Within ML-r2SCAN, MgTiFe2Bi2 (space group I-42d, no. 122) (300 K) is found to have a frequency below which heat is carried (50%) of 40.0 cm-1.

Sr2GdBi3O8 (space group P4/mmm) (at 300 K) was studied in ML-r²SCAN+U, where its frequency below which heat is carried (50%) equals 47.3 cm-1.

pyrochlore Lu2Ru2O7 (300 K) was studied in ML-r2SCAN, where its frequency below which heat is carried (50%) equals 48.2 cm-1.

Within ML-r2SCAN, Cd5SeS4 (space group C2/m, no. 12) (300 K) is found to have a frequency below which heat is carried (50%) of 32.2 cm-1.

LiHgSbS4 (space group I-4, no. 82) (300 K) was studied in ML-r2SCAN, where its frequency below which heat is carried (50%) equals 22.4 cm-1.

Within ML-r²SCAN+U, AlInTeO6 (space group P312, no. 149) (300 K) is found to have a frequency below which heat is carried (50%) of 80.3 cm-1.

Within ML-r²SCAN+rVV10, Sr4Se3S (space group C2/m, no. 12) (300 K) is found to have a frequency below which heat is carried (50%) of 60.1 cm-1.

KDyS2 (space group R-3m, no. 166) (300 K) was studied in ML-r²SCAN+rVV10, where its frequency below which heat is carried (50%) equals 63.9 cm-1.

Sr2CdGeTe4 (space group I-42m, no. 121) (300 K) was studied in ML-r²SCAN+rVV10, where its frequency below which heat is carried (50%) equals 35.2 cm-1.

Pb2SrMoO6 (space group Fm-3m, no. 225) (300 K) was studied in ML-r2SCAN, where its frequency below which heat is carried (50%) equals 75.3 cm-1.

Within ML-r2SCAN, LaYAu2O8 (space group P-1, no. 2) (300 K) is found to have a frequency below which heat is carried (50%) of 51.6 cm-1.

Within ML-r2SCAN, CH8GaN (space group C2/c, no. 15) (300 K) is found to have a frequency below which heat is carried (50%) of 40.8 cm-1.

Mn2Be5V2Zn2O14 (space group Pm, no. 6) (300 K) was studied in ML-r2SCAN, where its frequency below which heat is carried (50%) equals 72.7 cm-1.

Ag2NiPdO4 (space group P2/m, no. 10) (300 K) was studied in ML-r²SCAN+U, where its frequency below which heat is carried (50%) equals 84.2 cm-1.

Within ML-r²SCAN+rVV10, Tl2CdGeTe4 (space group I-42m, no. 121) (300 K) is found to have a frequency below which heat is carried (50%) of 29.0 cm-1.

Within ML-r²SCAN+U, ZrTiVO6 (space group P21/c, no. 14) (300 K) is found to have a frequency below which heat is carried (50%) of 80.5 cm-1.